Machine-learning estimates, not calculations

ML-r2SCAN+rVV10 run on K(110) coating on C54-type TiSi₂(111) (remark: this method has passed no lab check, and failed one on pairs that react) finished: work of separation = 1.02 J/m²
ML-r2SCAN+rVV10 run on HfSi₂(021) on a Mo(110) substrate finished: work of separation = 4.04 J/m²
ML-r2SCAN+rVV10 run on Be(101̄1) on a Mo(110) substrate finished: work of separation = 4.67 J/m²
ML-r2SCAN+rVV10 run on Ti₂N(210) on a WC(101̄0) substrate finished: work of separation = 5.31 J/m²